Estimated by a model fitted to DFT

titanium carbide (100) (Fm-3m)/SrGa4 (112) (I4/mmm) interface by ML-estimated r2SCAN+rVV10 -> work per unit area to separate the interface into two free surfaces 1.8 J/m²
potassium zinc fluoride (100) (Pm-3m)/lanthanum fluorosulfide (101) (P4/nmm) interface by ML-estimated r2SCAN+rVV10 -> work per unit area to separate the interface into two free surfaces 1.08 J/m²
P63/mcm Sc5Si3(0001) on F-43m BeTe(111)A by ML-estimated r2SCAN+rVV10 (remark: this method failed a lab check: work of separation) -> work per unit area to separate the interface into two free surfaces 2.28 J/m²
YPd3 (100) (Pm-3m)/ruthenium aluminide (110) (Pm-3m) interface by ML-estimated r2SCAN+rVV10 -> work per unit area to separate the interface into two free surfaces 3.67 J/m²
P6222 NbGe2(0001) on P63/mmc AgCoO2(0001) by ML-estimated r2SCAN+rVV10 (remark: this method failed a lab check: work of separation) -> work per unit area to separate the interface into two free surfaces 2.17 J/m²
lead (110) (Fm-3m)/Nb5N6 (10-10) (P63/mcm) interface by ML-estimated r2SCAN+rVV10 -> work per unit area to separate the interface into two free surfaces 1.88 J/m²
antimony trisulfide (100) (Pnma)/sodium yttrium sulfide (10-14) (R-3m) interface by ML-estimated r2SCAN+rVV10 -> work per unit area to separate the interface into two free surfaces 0.31 J/m²
TbZn (110) (Pm-3m)/ZrRu (100) (Pm-3m) interface by ML-estimated r2SCAN+rVV10 -> work per unit area to separate the interface into two free surfaces 3.74 J/m²
arsenic telluride (001) (C2/m)/Sr2GeSe4 (010) (Ama2) interface by ML-estimated r2SCAN+rVV10 -> work per unit area to separate the interface into two free surfaces 0.41 J/m²
molybdenum disilicide (001) (I4/mmm)/AlInN2 (010) (Pmc21) [wurtzite (10-10)] interface by ML-estimated r2SCAN+rVV10 (remark: this method failed a lab check: work of separation) -> work per unit area to separate the interface into two free surfaces 2.84 J/m²
ruthenium (0001)/Ca-terminated orthorhombic perovskite-structured calcium stannate (010) by ML-estimated r2SCAN+rVV10 (remark: this method failed a lab check: a work of adhesion's change between two substrates) -> reversible work per unit area to separate the interface into two free surfaces 1.16 J/m²
Hf3AlN (010) (Cmcm)/tin (100) (I41/amd) interface by ML-estimated r2SCAN+rVV10 -> work per unit area to separate the interface into two free surfaces 3.21 J/m²
titanium disilicide (021) (Cmcm)/lithium (110) (Im-3m) interface by ML-estimated r2SCAN+rVV10 -> work per unit area to separate the interface into two free surfaces 2.23 J/m²
Pnma Ni2Si(100) on R-3 Pd20Te7(11-20) by ML-estimated r2SCAN+rVV10 -> work per unit area to separate the interface into two free surfaces 3.03 J/m²
iridium (111) (Fm-3m)/RuGa2 (001) (Fddd) interface by ML-estimated r2SCAN+rVV10 (remark: this method failed a lab check: work of separation) -> work per unit area to separate the interface into two free surfaces 4.76 J/m²
copper(I) iodide (110) (F-43m)/hafnium oxide (001) (P42/nmc) interface by ML-estimated r2SCAN+rVV10 -> work per unit area to separate the interface into two free surfaces 0.24 J/m²